compound, space group, functional, direct absorption coefficient at 589 nm [per μm]
trigonal MgCu2S2, "P-3m1, trigonal", ML-r²SCAN shifted to the HSE06 gap, 0.6
orthorhombic Tl2ScGeAsS2, "Pmm2, orthorhombic", ML-r²SCAN+rVV10 shifted to the HSE06 gap, 21.7
monoclinic NiMn2Fr3F12, "P21, monoclinic", ML-r²SCAN+U shifted to the HSE06 gap, 0.0
CuZnGaS3, C2221, ML-r²SCAN shifted to the HSE06 gap, 0.1
TiSiOF6, Pnma, ML-r²SCAN+rVV10 shifted to the HSE06 gap, 0.0
triclinic Bi3HgCa4P3Cl6O14, "P-1, triclinic", ML-r²SCAN+rVV10 shifted to the HSE06 gap, 0.0
monoclinic Ge2H4I3Br, "P21, monoclinic", ML-r²SCAN+rVV10 shifted to the HSE06 gap, 0.0
tetragonal B2SbSe4, "P4/nnc, tetragonal", ML-r²SCAN+rVV10 shifted to the HSE06 gap, 0.0
monoclinic C16H12ZnN6S4, "P21/c, monoclinic", ML-r²SCAN+rVV10 shifted to the HSE06 gap, 0.0
TeO3, Im-3, ML-r²SCAN shifted to the HSE06 gap, 0.0
HgB4O7, Pmn21, ML-r²SCAN shifted to the HSE06 gap, 0.0
cubic TaCrSrBaO6, "F-43m, cubic", ML-r²SCAN+rVV10 shifted to the HSE06 gap, 0.0
HfAs4O12, C2/m, ML-r²SCAN+U shifted to the HSE06 gap, 0.0
Si2TeMoO10, C2/m, ML-r²SCAN+rVV10 shifted to the HSE06 gap, 0.0
monoclinic SnSr2Te2Se2, "P21/m, monoclinic", ML-r²SCAN+rVV10 shifted to the HSE06 gap, 5.4
tetragonal InCuGeSe4, "I-4, tetragonal", ML-r²SCAN+rVV10 shifted to the HSE06 gap, 4.0